formula & symmetry & functional & result \\
\hline
monoclinic DyNiPtO$_4$ & C2 & ML-r2SCAN+U and HSE06 & largest longitudinal e 0.92 C/m² \\
orthorhombic NFeAl & Amm2 & ML-r²SCAN & cohesive energy with spin-orbit coupling 4.96 eV/atom \\
orthorhombic Y$_4$GaSn$_3$ & Pmm2 & ML-r²SCAN & Debye temperature 295 K \\
LaCu2Ru2 & P4/mbm & ML-r²SCAN & reflectance (450 nm) 57.4 % \\